{"formula": "K3Li2B57C2", "sg": "I212121", "xc": "ML-r2SCAN + spin-orbit coupling", "r2SCAN-calculated gap including spin-orbit effects [eV]": 1.89}
{"formula": "TiTa2C", "sg": "C2/c", "xc": "ML-DFT (r2SCAN)", "ρ_calc [g cm⁻³]": 11.9}